# Predictions of a model fitted to DFT for materials that may not exist (not first-principles results)

With ML-HSE, we obtain for the Zr_La defect in GaLa2N3 (space group #15) (remark: further charges may be stable) a (0/+) level relative to the valence band maximum of 2.52 eV.